Surrogate-model predictions

Task: estimate the ML-estimated HSE06 result for a nearest-neighbor pair of Sc replacing a Si atom and Ag substituting for Si in 4H-SiC [P63mc].
Answer: reaction energy gain for Ag_Si(-1) + Sc_Si(-1) → Ag_Si–Sc_Si(-2) -0.23 eV

Q: What does ML-estimated HSE06 give for the C_O-Mn_i pair in monoclinic Ga2O3?
A: The binding energy of the complex formed via C_O(0) + Mn_i(+1) → C_O–Mn_i(+1) is 1.12 eV.

Q: What does ML-predicted HSE06 give for arsenic at a hafnium site paired with a Nb_Hf substitution in monoclinic HfO2 (remark: shallow levels aren't counted)?
A: The transition level above valence band (0/-1) is 4.03 eV.

Q: What does surrogate HSE06 give for C(As) diffusing via V(As) in the +2 charge state in zinc-blende AlAs?
A: The energy barrier for diffusion (excluding formation) is 2.33 eV.

Q: What does ML-estimated HSE06 give for Ge substituting for Si beside Fe at a Si site in alpha-quartz SiO2 [P3221]?
A: The binding energy (positive if they attract) (between neutral defects) is 0.06 eV.

Task: estimate the estimated HSE06 result for a Ga_Hf substitution next to a Re atom occupying a Hf site in HfZrO4 [Pc] (an ordered alloy) (remark: shallow levels aren't counted).
Answer: E_C − ε(+2/+1) 2.98 eV

Task: estimate the ML-estimated HSE06 result for the F vacancy with Y at a site normally held by Ca as its nearest neighbour in CaF2 [Fm-3m].
Answer: binding energy in the neutral charge state 1.71 eV

Task: estimate the ML-estimated HSE06 result for one I atom in place of a host O atom and one Si atom in place of a host Sn atom side by side in litharge-type SnO.
Answer: binding energy (positive if they attract) (I_O(+1) + Si_Sn(0) → I_O–Si_Sn(+1)) 0.3 eV

Task: estimate the ML-predicted HSE06 result for mobile interstitial Br carrying total charge +1 in La2O3 [P-3m1] (hexagonal).
Answer: diffusion barrier 1.22 eV

Task: estimate the ML-HSE06 result for Sc on Si's site next to Zn on Si's site in SiGe, ordered as zinc blende (the real alloy is random) (remark: shallow levels aren't counted).
Answer: position of the -2/-3 level above the VBM 0.77 eV

Q: What does surrogate HSE06 give for a complex of substitutional gallium on the arsenic sublattice and a P_Ga substitution in ZB GaAs?
A: The neutral complex dissociation energy is 2.77 eV.

Q: What does estimated HSE06 give for Si on Al's site next to interstitial Cu in alpha-Al2O3 [R-3c]?
A: The charge-conserving binding energy for Si_Al(+1) + Cu_i(+1) → Si_Al–Cu_i(+2) is -0.18 eV.

Task: estimate the surrogate HSE06 result for substitutional Al on the B sublattice paired with an extra, interstitial Mn atom in bulk hexagonal BN (remark: shallow levels aren't counted).
Answer: +1/0 charge-state transition energy above the VBM 3.03 eV

Task: estimate the ML-r2SCAN result for the -2 state of Hf_Zn–V_Zn pair in ZnSe [F-43m] (zinc-blende).
Answer: migration barrier 1.64 eV

Q: What does ML-estimated HSE06 give for the 1NN complex of a vacancy on the Ga sublattice with In occupying one Ga site in wurtzite GaN [P63mc] (remark: shallow levels aren't counted)?
A: The position of the -2/-3 level above the VBM is 2.25 eV.

Task: estimate the ML-HSE06 result for vanadium migration by the interstitial mechanism in BeO [P63mc] (wurtzite, charge +2).
Answer: migration barrier 1.93 eV

Task: estimate the ML-predicted HSE06 result for substitutional Cl on the Se site as a nearest neighbour of C on the W sublattice in 2H-WSe2 (remark: shallow levels aren't counted).
Answer: thermodynamic charge transition level (0/-1) from the valence band 0.52 eV

Q: What does ML-estimated HSE06 give for the nearest-neighbour pair of K on the Si sublattice and C substituting for N in β-Si3N4?
A: The binding energy for C_N(-1) + K_Si(-1) → C_N–K_Si(-2) is 1.67 eV.

Task: estimate the ML-estimated HSE06 result for one Zn atom in place of a host Mg atom immediately neighbouring a single N interstitial in rock-salt MgO (remark: shallow levels aren't counted).
Answer: ε(0/-1) referenced to the valence band edge 3.17 eV

Q: What does ML-HSE06 give for a V_In vacancy next to an oxygen atom at an interstitial site in bixbyite In2O3?
A: The neutral binding energy is 1.52 eV.

Q: What does ML-predicted HSE06 give for Al on Ge's site next to interstitial N in Ge-I (remark: shallow levels aren't counted)?
A: The distance of the 0/-1 level below the conduction band is 0.03 eV.

Q: What does estimated HSE06 give for a complex of Ag in place of one Ti atom and Mg in place of one Ti atom in anatase (TiO2) (remark: shallow levels aren't counted)?
A: The distance of the -3/-5 level below the conduction band is 1.67 eV.

Task: estimate the ML-estimated HSE06 result for a Sr atom occupying a C site paired with an O_i interstitial in C [Fd-3m].
Answer: charge-neutral pair binding energy 3.69 eV

Q: What does ML-predicted HSE06 give for substitutional In on the Sn site adjacent to Be substituting for Sn in rutile SnO2 [P42/mnm] (remark: shallow levels aren't counted)?
A: The transition level above valence band (-1/-2) is 1.63 eV.

Q: What does ML-predicted HSE06 give for Mn on Si's site next to Si on O's site in sinoite (Si2N2O)?
A: The binding energy of the complex formed via Mn_Si(+1) + Si_O(+1) → Mn_Si–Si_O(+2) is 3.14 eV.

Task: estimate the ML-predicted HSE06 result for C in interstitial configuration, q = +2 in Si [Fd-3m] (diamond-cubic).
Answer: migration barrier 0.87 eV

Q: What does surrogate HSE06 give for Lu on Ga's site next to W on Ga's site in zinc-blende GaP?
A: The defect-pair binding energy for Lu_Ga(0) + W_Ga(0) → Lu_Ga–W_Ga(0) is 0.14 eV.

Q: What does surrogate HSE06 give for the Mg_Al-Na_Al pair in wurtzite AlN?
A: The binding energy, neutral complex from neutral partners is 0.63 eV.

Task: estimate the ML-predicted HSE06 result for Al on Ga's site next to Mg on Ga's site in CuAu-I ordered InGaAs2 [P-4m2] (an ordered alloy).
Answer: binding energy at E_F = the conduction band's bottom -0.03 eV

Q: What does ML-estimated HSE06 give for Na on Zn's site next to interstitial N in wurtzite ZnO?
A: The association energy for Na_Zn(-1) + N_i(+1) → Na_Zn–N_i(0) is 1.01 eV.

Task: estimate the ML-predicted HSE06 result for Mn on Mo's site next to interstitial Cu in bulk 2H-MoS2.
Answer: neutral complex dissociation energy 1.08 eV

Task: estimate the ML-HSE06 result for Ti in place of one Zn atom beside substitutional P on the In sublattice in InGaZnO4 [P2/m] (an ordered alloy).
Answer: association energy for P_In(0) + Ti_Zn(+2) → P_In–Ti_Zn(+2) 0.33 eV